formula, space group, theory, remark, result
1L-WSSe (S side down)/Pd(100) interface, -, ML-r2SCAN+rVV10, -, Wad (unrelaxed) 1.5 J m⁻²
Al2Pd6Sc13Zn5, "Fmmm, #69", ML-r2SCAN, -, K0 95 GPa
Ca2O10RbSb3, "P4/mmm, #123", ML-r2SCAN, -, predicted energy gap 1.7 eV
amorphous Nb0.43Ti0.38La0.19Ox, -, ML-r2SCAN+rVV10, a learned potential made the glass, formation energy per atom -3.2 eV per atom
CaGa2O8Si2(001), "P21/c, #14", ML-r2SCAN, -, ionization energy 7.0 eV
amorphous Te0.48Ga0.34Se0.18, -, ML-r2SCAN+rVV10, a learned potential made the glass, density (d) 5.2 g/cm^3
YRh/InGaAs2(001) Schottky junction, -, ML-r2SCAN, -, areal energy density of the interface -0.4 J m⁻²
Ga solute in Cu at 700 K, -, ML-r2SCAN, -, free energy change per solute atom on segregation from the bulk to grain boundaries -0.2 eV